Machine-learning estimates, not calculations

surrogate r2SCAN+rVV10 predicts that a P4/mmm PdHg (110)/Fm-3m Mg<sub>2</sub>Si (111) junction (remark: this method failed a lab check: work of separation) has a separation work of 1.63 J/m^2.
surrogate r2SCAN+rVV10 predicts that R-3c LaAlO3(11-20) on Ia-3 Lu2O3(110) has a separation work of 1.81 J/m^2.
surrogate r2SCAN+rVV10 gives a Pnma AlO<sub>2</sub>H (100)/I4/mcm KInTe<sub>2</sub> (110) junction a separation work of 0.36 J/m^2.
surrogate r2SCAN+rVV10 predicts that an I4/mcm Cr<sub>5</sub>B<sub>3</sub> (112)/P4/mmm NbIr (110) junction has a separation work of 5.35 J/m^2.
surrogate r2SCAN+rVV10 gives Fm-3m CaSe(100) on Amm2 BaTiO3(100) a separation work of 1.57 J/m^2.
surrogate r2SCAN+rVV10 gives a Fddd TiSi<sub>2</sub> (001)/R3m Sb<sub>2</sub>TeSe<sub>2</sub> (0001) junction (remark: this method failed a lab check: work of separation) a separation work of 0.96 J/m^2.
surrogate r2SCAN+rVV10 gives R-3c Cr2O3(01-12) on R-3c InF3(10-14) a separation work of 1.63 J/m^2.
surrogate r2SCAN+rVV10 gives a P-31m Ta<sub>2</sub>N (0001)/Fm-3m Th (111) junction a separation work of 3.5 J/m^2.
surrogate r2SCAN+rVV10 predicts that R-3c LaCuO3(01-12) on Pnma Cr3C2(001) has a separation work of 5.74 J/m^2.
surrogate r2SCAN+rVV10 gives a Pm-3m AuZn (110)/Pnma PtSi (100) junction a separation work of 2.47 J/m^2.
surrogate r2SCAN+rVV10 gives a Fm-3m TaC (100)/P4<sub>2</sub>/mnm TaO<sub>2</sub> (110) junction a separation work of 1.13 J/m^2.
surrogate r2SCAN+rVV10 predicts that a P-3m1 TiTe<sub>2</sub> (0001)/P4/nmm SrTiN<sub>2</sub> (001) junction (remark: this method failed a lab check: work of separation) has a separation work of 0.65 J/m^2.
surrogate r2SCAN+rVV10 predicts that a P6<sub>3</sub>/mmc Cr<sub>2</sub>AlC (0001)/P6<sub>4</sub>22 TaSi<sub>2</sub> (10-10) junction has a separation work of 4.35 J/m^2.
surrogate r2SCAN+rVV10 predicts that CaZn2As2(10-11) deposited on RbLaS2(0001) has a separation work of 0.17 J/m^2.
surrogate r2SCAN+rVV10 gives a R-3m KDyS<sub>2</sub> (0001)/Pnma YF<sub>3</sub> (101) junction a separation work of 0.44 J/m^2.
surrogate r2SCAN+rVV10 predicts that F-43m GaAs(110) on R-3m RbLuS2(10-14) has a separation work of 0.47 J/m^2.
surrogate r2SCAN+rVV10 gives an Im-3m Nb (100)/Fm-3m ScS (100) junction a separation work of 2.16 J/m^2.
surrogate r2SCAN+rVV10 gives a R32 Ni<sub>3</sub>Se<sub>2</sub> (10-11)/I4/mmm RbAgO (110) junction (remark: this method failed a lab check: work of separation) a separation work of 0.4 J/m^2.
surrogate r2SCAN+rVV10 predicts that P-6m2 GaSe(0001) on F-43m GaN(111)A has a separation work of 0.56 J/m^2.
surrogate r2SCAN+rVV10 predicts that a Pm-3m HfIr<sub>3</sub> (111)/Im-3m Fe (100) junction has a separation work of 4.42 J/m^2.
surrogate r2SCAN+rVV10 gives a Fm-3m Co (111)/Fm-3m HfB<sub>12</sub> (100) junction a separation work of 4.63 J/m^2.
surrogate r2SCAN+rVV10 predicts that a P-6m2 WC (10-10)/R3m MoS<sub>2</sub> (0001) junction (remark: this method failed a lab check: work of separation) has a separation work of 0.49 J/m^2.
surrogate r2SCAN+rVV10 predicts that a Pbca HfO<sub>2</sub> (010)/P-1 HfZrO<sub>4</sub> (001) [baddeleyite (001)] junction has a separation work of 3.41 J/m^2.
surrogate r2SCAN+rVV10 predicts that a Fm-3m Al (111)/Fm-3m CeO<sub>2</sub> (111) junction (remark: this method failed a lab check: work of separation) has a separation work of 1.72 J/m^2.